Predictions of a model fitted to DFT for materials that may not exist (not calculations).

Crystal	Functional	Remark	Work of separation (WoS) [J/m2]
TaP (103) [I4_1md] with a Pt (100) [Fm-3m] overlayer	ML-r2SCAN+rVV10	this method failed a lab check	4.14
AlTi4N3 (0001) [P6_3/mmc] with a Mg2Ge (110) [Fm-3m] overlayer	ML-r2SCAN+rVV10	this method failed a lab check	2.88
ZnS (100) [F-43m] with a Ba3P4 (010) [Fdd2] overlayer	ML-r2SCAN+rVV10	this method failed a lab check	0.92
BaSnO3 (100) [Pm-3m] with a ZnO2H2 (001) [P2_12_12_1] overlayer	ML-r2SCAN+rVV10	this method failed a lab check	1.62
Pm-3m HoTl(110) on P21/m Nb2Se3(10-1)	ML-r2SCAN+rVV10	this method failed a lab check	1.39
Sc2O3 (100) [Ia-3] with a KrF2 (101) [I4/mmm] overlayer	ML-r2SCAN+rVV10	this method failed a lab check	1.81
Pm-3m Ba3SnO(100) on P4/nmm ThOSe(001)	ML-r2SCAN+rVV10	this method failed a lab check	1.01
I4/mmm In(101) on P63/mmc Zr2N2S(0001)	ML-r2SCAN+rVV10	this method failed a lab check	0.71